* Pm-3m AuZn(110) on Pnma Sb2S3(101), fit 3: ML-r2SCAN+rVV10 (remark: this method failed a lab check) work per unit area to separate the interface into two free surfaces 0.72 J/m^2